Within ML-r²SCAN with HSE06 band edges, an As self-interstitial (As$_{i}$) in chalcopyrite BeGeAs$_2$ (remark: further charges may be stable) is found to have a transition level above valence band (+1/0) of 0.36 eV. Pd replacing Cu (PdCu) in monoclinic Cu$_2$Ga$_2$Te$_3$S (#5) was studied in ML-hybrid DFT (HSE06) (remark: further charges may be stable), where its transition level above valence band (+1/0) equals 0.19 eV.